At the ML-r²SCAN level, a (101) slab of Na2LaTlF8 [I4/mmm, tetragonal] shows a surface energy σ of 0.40 J m-2. At the ML-r²SCAN level, a-ZrO2 with a Rh3Bi overlayer (remark: a learned potential made the glass; this method failed a lab check) shows an effective metal work function of 4.51 eV.